# Predictions of a model fitted to DFT for known or invented materials

Ca₃Mg₆Co₂Ni₆Rh (space group P3); ML-r²SCAN; shear modulus: 34.8 GPa
MoSi (space group I4₁/amd), (1 1 0) face; ML-GGA-PBEsol; work function: 4.74 eV
MgMnAs₄O₁₂ (space group C2/c), at T = 300 K; ML-r2SCAN+U; isotopically pure lattice thermal conductivity: 2.62 W/(m K)
Fe₁₅ScO₂₄ (space group R3̄), (21̄1̄3) face, from the bulk band edges; ML-r2SCAN+U; ionization energy: 6.48 eV
interface of KNb₀.₅Ta₀.₅O₃ with Y₀.₅Bi₀.₅Sc₀.₂₅In₀.₇₅O₃ on Sr₀.₅Pb₀.₅Hf₀.₂₅Ti₀.₇₅O₃(001); an ML model of a dielectric-dependent hybrid + spin-orbit coupling (remark: this method failed a lab check); hole barrier from the first layer into the second: -0.93 eV
amorphous Ga49Si24Te27; ML-r2SCAN+rVV10 (remark: a learned potential made the glass); formation energy: -0.03 eV/atom
InAs0.625Sb0.375/GaSb on AlAs0.375Sb0.625(001); ML-HSE06 + spin-orbit coupling (remark: this method failed a lab check); hole barrier from the first layer into the second: -0.19 eV
Sc5Al3Pd6S18 (space group P-3m1); ML-r2SCAN, quasi-harmonic to first order; mean linear thermal expansion at 300 K by r2SCAN: 7.3 10⁻⁶/K
Rh₃Si (space group Cmcm); ML-r²SCAN; bulk modulus: 246 GPa
RhGe2In (space group I-4m2); ML-r²SCAN; bulk modulus: 107 GPa
TiGa₃/CdZnTe₂ (001); ML-r2SCAN with HSE06 band edges (remark: this method failed a lab check); electron barrier: 0.65 eV
ordered GaSb₀.₇₅As₀.₂₅ (space group P4̄3m), copper interstitial defect; an ML model of the study of a defect (r2SCAN+rVV10, against HSE06's band edges) (remark: further charges may be stable); defect's formation energy in mid-gap, under the growth that favours it: 1.24 eV